A fitted model's guesses for real and hypothetical materials (not first-principles results).

Calculations on LiNb2Ge2MoPd2 [P3m1, #156] with ML-r2SCAN meta-GGA yield a wavelength (dip in reflectance) of 510 nm.
Calculations on GaInTeSe4 [Cc, #9] with ML-r2SCAN meta-GGA yield a total infrared intensity of 1710 km/mol.